Formula & Space group & System & Functional & Remark & Result \\
\hline
PdRh5Se8 & F-43m & - & ML-r²SCAN & - & energy of formation -0.44 eV/atom \\
Cd2I3Cl3 & C2 & (001) surface & ML-r²SCAN & - & ionization energy 6.56 eV \\
ScZr3Al8 & R3m & - & ML-r²SCAN & - & plasma frequency 2.33 eV \\
AlGaN (Al fraction 0.5625)/InAlN (In fraction 0.125) heterojunction, strained to Al0.4375Ga0.5625N (10−10) & - & - & ML-HSE06+SOC & this method failed a lab check & electron barrier from the first layer into the second -0.12 eV \\